Machine-learning estimates, not calculations

alpha-quartz GeO2, P on Ge's site next to S on O's site by ML-predicted HSE06 (remark: shallow levels aren't counted) -> ε(+3/+1) referenced to the valence band edge 0.73 eV
3C-SiC (space group F-43m), F on the C sublattice immediately neighbouring the Cl_C substitutional defect by ML-estimated HSE06 -> pair binding energy (Cl_C(+2) + F_C(+1) → Cl_C–F_C(+3)) 0.26 eV
Y3Al5O12, +5 state of Sb atom at an interstitial site, garnet by ML-predicted r2SCAN -> rate-limiting migration barrier 2.11 eV
cubic Y2O3, extra K atom between lattice sites paired with the Si-on-Y substitution at nearest-neighbour distance by estimated HSE06 (remark: shallow levels aren't counted) -> location of ε(0/-1) above the valence band edge 5.06 eV
zinc-blende InP (space group F-43m), single Lu atom replacing In with Si substituting for In as its nearest neighbour by ML-predicted HSE06 -> binding energy in the neutral charge state 0.04 eV
wurtzite AlN, Na_Al-Na_Al complex by surrogate HSE06 -> binding energy (positive if they attract) (Fermi level at the valence band's top) 0.49 eV
Cu2O (space group Pn-3m), S_int in charge state 0, cuprite by ML-r2SCAN -> long-range migration barrier 0.6 eV
monoclinic ZrO2, Mn at a site normally held by Zr adjacent to the Sr_Zr substitutional defect by ML-predicted HSE06 (remark: shallow levels aren't counted) -> +1/0 level relative to the VBM 0.86 eV
Al2O3 (space group C2/m), Ge_int, q = +2, θ-phase by estimated r2SCAN -> long-range migration barrier 0.95 eV
HfZrO4 (space group Pc), Ga on Zr's site next to Zn on Hf's site, an ordered alloy by ML-estimated HSE06 (remark: shallow levels aren't counted) -> 0/-1 level, VBM-referenced 1.08 eV
wurtzite GaN (space group P63mc), Re on Ga's site next to interstitial vanadium (V, which isn't a vacancy) by surrogate HSE06 hybrid DFT (remark: shallow levels aren't counted) -> triple donor level (+3/+2) above E$_v$ 1.26 eV
rutile TiO2, N_O-N_i pair by estimated HSE06 -> E_B (neutral) 1.36 eV
fluorite CeO2, F on O's site next to Y on Ce's site by estimated HSE06 -> binding energy (positive if they attract) (F_O(+1) + Y_Ce(0) → F_O–Y_Ce(+1)) 0.25 eV
tetragonal SrTiO3, Al interstitial [+3] by estimated r2SCAN -> migration barrier 1.22 eV
alpha-quartz SiO2, first-neighbour pair formed by the Se-on-O substitution and Sn on the Si sublattice by ML-predicted HSE06 -> neutral binding energy 0.57 eV
bixbyite In2O3 (space group Ia-3), single La atom replacing In and a single In vacancy on neighbouring sites by ML-estimated HSE06 -> binding energy, neutral complex from neutral partners 0.84 eV